| Compound | Functional | Remark | Young's modulus [GPa] |
|---|---|---|---|
| amorphous tin-barium-antimony (16 at.% Sn, 14 at.% Ba and 70 at.% Sb) | ML-r2SCAN+rVV10 | a learned potential made the glass | 31 |
| a-Ti11.3Y10.3Ta8.6Sc4.1O65.7 | ML-r2SCAN+rVV10 | a learned potential made the glass | 116 |
| a-In21.1Sn9.9Zn8.7O60.2 | ML-r2SCAN+rVV10 | a learned potential made the glass | 111 |
| amorphous Al56Hf33Si11 | ML-r2SCAN meta-GGA | a learned potential made the glass; the modulus is about 15% above a fully relaxed glass's | 131 |
| amorphous As39Se61 | ML-r2SCAN+rVV10 | a learned potential made the glass | 15 |
| a-Si28.6Zr5.5Al4.2La3.8O13.3N44.6 | ML-r2SCAN+rVV10 | a learned potential made the glass | 177 |
| a-Hf20.5Si11.4Sc1.7O66.4 | ML-r2SCAN+rVV10 | a learned potential made the glass | 112 |
| amorphous AlTaTiO<sub>x</sub> (Al:Ta:Ti = 36:36:28) | ML-r2SCAN+rVV10 | a learned potential made the glass | 114 |
| amorphous tungsten-hafnium-sulfur (48 at.% W, 9 at.% Hf and 43 at.% S) | ML-r2SCAN+rVV10 | a learned potential made the glass | 117 |
| a-Al26.8Mg16.5O56.7 | ML-r2SCAN+rVV10 | a learned potential made the glass | 138 |
| amorphous germanium-silicon-selenium (19 at.% Ge, 44 at.% Si and 37 at.% Se) | ML-r2SCAN+rVV10 | a learned potential made the glass | 50 |
| a-Si20.7B10.8Zr8.4O31.9N28.3 | ML-r2SCAN+rVV10 | a learned potential made the glass | 119 |
| amorphous As40P30S30 | ML-r2SCAN+rVV10 | a learned potential made the glass | 22 |
| amorphous cobalt-hafnium-aluminum-silicon alloy (81 at.% Co, 12 at.% Hf, 4 at.% Al and 3 at.% Si) | ML-r2SCAN meta-GGA | a learned potential made the glass; the modulus is about 15% above a fully relaxed glass's | 151 |
| a-In28Hf5.8Ga5O61.2 | ML-r2SCAN+rVV10 | a learned potential made the glass | 114 |
| a-Nb27.3Al1.7O70.9 | ML-r2SCAN+rVV10 | a learned potential made the glass | 64 |